Estimates for ideal, clean interfaces

At the ML-r2SCAN+rVV10 level, a cubic Mo3Si(100)/monoclinic NbSe3(001) stack shows a W_sep of 2.38 J/m².

At the ML-r2SCAN+rVV10 level, a tetragonal CoGa3(100)/cubic BaS(100) stack (remark: this method failed a lab check: work of separation) shows a W_sep of 0.9 J/m².